Estimated by a model fitted to DFT

Task: estimate the ML-r2SCAN+rVV10 result for thulium(0001)/thorium mononitride (100).
Answer: work of separation 2.28 J/m²

Task: estimate the ML-r2SCAN+rVV10 result for SrSn(010)/Nb₂Se(001).
Answer: work of separation 0.86 J/m²

Q: What does ML-r2SCAN+rVV10 give for yttrium(0001) in contact with tungsten trioxide (010) (remark: this method failed a lab check: a work of adhesion's change between two substrates)?
A: The work of separation is 3.84 J/m².

Task: estimate the ML-r2SCAN+rVV10 result for Pm-3m LuPd(110) on Pm-3m Ca3SnO(110) (remark: this method failed a lab check: work of separation).
Answer: work of separation 1.28 J/m²

Q: What does ML-r2SCAN+rVV10 give for neodymium hexaboride (111)/tantalum hemicarbide (01-11)?
A: The work of separation is 2.84 J/m².

Task: estimate the ML-r2SCAN+rVV10 result for barium bromide (001)/Zn₂PN₃(100).
Answer: work of separation 0.54 J/m²

Q: What does ML-r2SCAN+rVV10 give for R-3m Sb(01-15) on R-3m Cs2O(0001) (remark: this method failed a lab check: work of separation)?
A: The work of separation is 0.39 J/m².

Task: estimate the ML-r2SCAN+rVV10 result for P-3m1 Co2AlSi2(01-11) on P21/c MoO2(100).
Answer: work of separation 1.68 J/m²

Task: estimate the ML-r2SCAN+rVV10 result for Cu₆Sn₅(100)/AlInP₂(112) [zincblende (110)] (remark: this method failed a lab check: work of separation).
Answer: work of separation 1.19 J/m²

Task: estimate the ML-r2SCAN+rVV10 result for tantalum monoboride (010)/TbZn(100).
Answer: work of separation 4.05 J/m²

Task: estimate the ML-r2SCAN+rVV10 result for vanadium phosphide (10-10)/yttrium dihydride (110).
Answer: work of separation 1.76 J/m²

Task: estimate the ML-r2SCAN+rVV10 result for Fm-3m Cu(110) on P-3m1 SnS2(0001) (remark: this method failed a lab check: work of separation).
Answer: work of separation 1.38 J/m²

Task: estimate the ML-r2SCAN+rVV10 result for erbium oxyselenide (0001)/tetragonal zirconia(101).
Answer: work of separation 2.32 J/m²

Task: estimate the ML-r2SCAN+rVV10 result for TiRu(110)/cubic cadmium selenide (111)A (remark: this method failed a lab check: work of separation).
Answer: work of separation 1.85 J/m²

Task: estimate the ML-r2SCAN+rVV10 result for NdCd(100)/cesium zirconium chloride (111) (remark: this method failed a lab check: work of separation).
Answer: work of separation 0.52 J/m²

Q: What does ML-r2SCAN+rVV10 give for Pm-3m NbO(110) on Pm-3m ThRh3(100)?
A: The work of separation is 3.69 J/m².